Formula; Space group; Method; Shear modulus [GPa]
Fe₂ScYSi₂; P4/nmm, no. 129; ML-DFT (r2SCAN); 55
TaMo2C2; Pc; ML-DFT (r2SCAN); 157